Surrogate-model predictions

| compound | symmetry | case | functional | remark | result |
|---|---|---|---|---|---|
| wurtzite AlN | - | nearest-neighbour configuration of an extra C atom between lattice sites and Ga on the Al sublattice | ML-HSE06 | shallow levels aren't counted | distance of the +4/+2 level below the conduction band 4.92 eV |
| SiC | F-43m | As_C–V_C pair carrying total charge -1, 3C | estimated HSE06 | - | long-range migration barrier 4.25 eV |